Estimated by a model fitted to DFT

| crystal | case | method | result |
|---|---|---|---|
| AlAs | -2 state of Zr_Al with a neighbouring V_Al, zinc-blende | estimated r2SCAN | kinetic barrier to long-range diffusion 1.98 eV |
| HfO2 | Fe on interstitial sites [+2], monoclinic | ML-estimated r2SCAN | migration enthalpy 3.41 eV |
| 4H-SiC | vacancy-mediated Nb_C (V_C partner), q = -1 | ML-predicted r2SCAN | migration energy 4.62 eV |